Rough figures, taken from calculations and perturbed at random

compound & case & functional & reaction energy gain for v_Ga(-3) + H_i(+1) → v_Ga–H_i(-2) [eV] \\
\hline
wurtzite GaN & V_Ga defect and a single H interstitial on neighbouring sites & approximate HSE06 & 4.14 \\